Estimates, from a fitted model

Columns: ML-estimated band gap E_g [electronvolts]; ML-estimated dielectric constant ε_∞; ML-estimated highest Γ-point phonon frequency [meV]
Mg0.9Cd0.1O2H2: 5.8, 2.6, 480
Zn2K2S3: 3.7, 4.0, 45
La0.16Ga0.84N: 3.1, 5.5, 93
Hg3Te2F2: 2.2, 7.5, 36
K2Y2SnS6 (space group Fdd2): 2.6, 4.6, 47
Sr3Se3IO8: 4.0, 3.5, 97
FeGa0.92Al0.08Te3: 0.58, 12, 37
Ge2Sc2Te2O3: 0.9, 11, 71
CuBiTiS4: 0.57, 13, 47
AgI0.1F0.9: 2.5, 3.5, 36
monoclinic AlRbTe2 (space group C2/c): 2.6, 4.8, 43
La0.99Bi0.01I3: 3.2, 5.3, 17
Er0.4Al3.6C3: 1.6, 8, 110
GeV4O8: 0.9, 5.9, 96
Cu2CdGeS1.91Se2.09: 1.7, 7.7, 45
BaRb2Te2: 3.3, 4.0, 13